# Values estimated by a neural network for materials that may not exist

Calculations on a hexagonal C(0001) contact to hexagonal In2Se3(10-10) with ML-r2SCAN+rVV10 with HSE06 band edges (remark: this method failed a lab check) yield a Schottky barrier height for electrons of 0.22 eV.
Calculations on Sc2BTe (space group No. 194) with ML-DFT-r2SCAN yield a bulk modulus B_0 of 87 GPa.
Calculations on thallium barium selenide (Tl4BaSe7) (space group No. 90) with ML-r2SCAN+rVV10 and HSE06 yield a total (electronic + ionic) dielectric constant of 21.9.
Calculations on copper cadmium aluminum telluride (CuCdAlTe3) (space group No. 2) (at 300 K) with ML-DFT-r2SCAN yield an isotopically pure κ_ph of 3.6 W/m-K.
With ML-r2SCAN+rVV10, we obtain for PbF2(111) (fluorite type) covered by TiAl(101) (remark: this method failed a lab check) a work of separation W_sep of 1.32 J/m².
Calculations on the (110) face of manganese gold oxide (Mn3Au4O8) (space group No. 10) with ML-RPBE yield an energy of nitrogen adsorption with the revised Perdew–Burke–Ernzerhof (RPBE) functional of 2.24 eV.
With ML-r2SCAN+rVV10 with HSE06 band edges, we obtain for rhombohedral BaSnF6(10-10) on a cubic SiC2N4(100) substrate a valence band offset (film relative to the substrate) of -3.74 eV.
Calculations on a-Si20.6Ca12.1P4O63.3 with ML-r2SCAN+rVV10 (remark: a learned potential made the glass) yield a formation energy of -3.06 eV per atom.
Calculations on F on O's site in Li2TiSnTa2O10 (space group P-1) (in the growth that favours it most) with ML-r2SCAN with HSE06 band edges (remark: further charges may be stable) yield a formation energy with the Fermi level at midgap of -0.56 eV.
Calculations on In4Cu6GePtAu18 (space group C2/m) with ML-DFT-PBEsol yield a room-temperature resistivity of 12.9 uOhm cm.
Calculations on LaAlO3(10−10) (rhombohedral perovskite type) covered by V(110) with ML-r2SCAN+rVV10 (remark: this method failed a lab check) yield a work of separation W_sep of 2.11 J/m².
With ML-r2SCAN+rVV10 with HSE06 band edges, we obtain for γ-AgI(110) on a tetragonal Zr3GeO8(001) substrate a valence band offset (film relative to the substrate) of 2.76 eV.
With ML-r2SCAN, quasi-harmonic to first order, we obtain for the Fe-Ni compound FeNi3 (space group No. 139) a direction-averaged linear expansion coefficient α_L(300 K) computed with the r2SCAN functional of 10.8 ×10⁻⁶ K⁻¹.
With ML-DFT-PBEsol, we obtain for the (110) face of Hf-Zn-Ru compound HfZnRu (space group No. 107) a vacuum work function of 4.42 eV.
Calculations on a (001)-oriented NbAsO5 surface (space group No. 15) with ML-DFT-r2SCAN yield a VBM depth below vacuum of 7.78 eV.
With ML-r2SCAN with hybrid band edges, we obtain for amorphous Y0.9Ta0.1O1.6 on Si (remark: a learned potential made the glass; this method failed a lab check) a conduction-edge offset (insulator relative to the semiconductor) of 1.64 eV.
With an ML model of a dielectric-dependent hybrid+SOC, we obtain for the junction between SrHf0.5Ti0.5O3 and AgNbO3, strained to KTa0.5Nb0.5O3 (001) (remark: this method failed a lab check) a valence band offset (first layer relative to the second layer) of -1.00 eV.
Calculations on ML BiOI contacted by TaN(110) with ML-r2SCAN+rVV10 yield an unrelaxed interfacial cleavage energy of 1.20 J/m².
Calculations on SrMg7Mn6Ti2O23 (space group P1) with ML-r2SCAN+U yield a predicted band gap of 0.58 eV.
With ML-r2SCAN+rVV10 with HSE06 band edges, we obtain for monolayer MoS2 on IrTe2 (remark: this method failed a lab check) a Schottky barrier height for electrons of 0.79 eV.
With ML-DFT-r2SCAN, we obtain for the (20-1) face of vanadium titanium sulfide (VTi4S8) (space group No. 12) an E_ads(H) from r2SCAN of 0.40 eV.
Calculations on BaO-terminated BaTiO3(001) (cubic perovskite type) covered by Fe(110) with ML-r2SCAN+rVV10 (remark: this method failed a lab check) yield a work of separation W_sep of 0.88 J/m².
Calculations on Fe2AgAl3 (space group P4/mmm) with ML-DFT-r2SCAN yield a formation enthalpy of -0.16 eV per atom.
Calculations on the junction between β-(Al0.125Ga0.875)2O3 and β-Al0.75In0.5Ga0.75O3, strained to β-In0.25Ga1.75O3 (001) with an ML model of a dielectric-dependent hybrid+SOC (remark: this method failed a lab check) yield a valence band offset (first layer relative to the second layer) of -0.01 eV.
With ML-DFT-r2SCAN, we obtain for Sc2SbSe (space group No. 194) a Drude plasma energy ħΩ_p of 3.29 eV.
With an ML model of a dielectric-dependent hybrid+SOC, we obtain for β-Ga2O3/β-AlIn0.25Ga0.75O3 on β-Al0.25Ga1.75O3(001) (remark: this method failed a lab check) a conduction band offset (second layer relative to the first layer) of 0.52 eV.
With ML-DFT-r2SCAN, we obtain for amorphous Te46Al28N20P6 oxide (remark: a learned potential made the glass) an ε_s of 12.2.
Calculations on Zn3GeF8 (space group No. 8) with ML-DFT-r2SCAN yield a predicted band gap of 4.51 eV.
With ML-DFT-r2SCAN, we obtain for Al5P3S3 (space group No. 25) (remark: without LO-TO splitting) a highest-frequency Γ mode without LO–TO splitting of 520 cm-1.
With ML-r2SCAN+rVV10, we obtain for a-Hf24.5W4.6Zn4O66.9 (remark: a learned potential made the glass) a formation energy of -3.26 eV per atom.
With ML-DFT-r2SCAN, we obtain for the ZrC–diamond(001) interface a specific interface energy γ_i of 4.44 J/m².
Calculations on the (31-1) face of Li-Co-Ga compound Li7Co2Ga2 (space group No. 12) with ML-DFT-r2SCAN yield an E_surf of 0.70 J/m².